| crystal | symmetry | functional | interband contribution to ε2 at 2 eV |
|---|---|---|---|
| ScAl2CuRh | F-43m | ML-r2SCAN | 13 |
| Ba2RhZnIn4 | Amm2 | ML-r2SCAN | 15 |
| HfIr2Zn | P4/mmm | ML-r2SCAN | 27 |
| ThGa3 | Pm-3m | ML-r2SCAN | 30 |
| Li4As2H6Pt3Rh2 | C2/m | ML-r2SCAN | 11 |
| Sc4AlZnCu12 | Imm2 | ML-r2SCAN | 15 |
| Sr2Te3Al4Pt | P-4m2 | ML-r2SCAN | 9 |
| Co2Ru5GaB2 | P4/mbm | ML-r2SCAN | 23 |
| AuW5Mo6 | Immm | ML-r2SCAN | 29 |
| U2Au2In | P4/mbm | ML-r2SCAN | 20 |
| La2Mg6GeP | R-3m | ML-r2SCAN | 18 |
| Zn16Ga8Ag18Ge3 | R-3 | ML-r2SCAN | 23 |
| Ca2CoAg2 | P-6m2 | ML-r2SCAN | 13 |
| ZnCu12As6 | R-3 | ML-r2SCAN | 16 |
| ZnInAu | Cm | ML-r2SCAN | 18 |
| Ca3In4Si2 | C2/m | ML-r2SCAN | 27 |
| Er2Nb3Bi4 | Cmce | ML-r2SCAN | 22 |
| AgPt5 | C2/m | ML-r2SCAN | 20 |
| La12Co2Te11Se2 | C2/m | ML-r2SCAN+rVV10 | 3.6 |
| Ir5Pt2In2 | C2/m | ML-r2SCAN | 31 |
| Y8Mg16Sn3C9Se4 | P21/m | ML-r2SCAN | 11 |
| Sr2ScRh9 | R-3m | ML-r2SCAN | 25 |
| Ni2Cr2SnMg | P4mm | ML-r2SCAN | 20 |
| Ag2TaIn | P4/mmm | ML-r2SCAN | 17 |
| RhV3Fe2 | Cmmm | ML-r2SCAN | 24 |
| TaNb14B3RhW4 | P31m | ML-r2SCAN | 28 |
| Nb12Tl2Cr3Mo9 | Pmm2 | ML-r2SCAN | 29 |
| Ca3Au2In4 | C2/m | ML-r2SCAN | 22 |
| BaPt2GaSi | P4/nmm | ML-r2SCAN | 13 |
| NaMo8Sb | P4/nmm | ML-r2SCAN+rVV10 | 29 |
| Sc3SnN | Pm-3m | ML-r2SCAN | 8 |
| RhZn2 | R-3m | ML-r2SCAN | 16 |